Surrogate-model predictions

Pm-3m NdCd(110) on P31c Si3N4(10-10)
functional: ML-estimated r2SCAN+rVV10
remark: this method failed a lab check: work of separation
work of separation per unit area: 2.8 J/m^2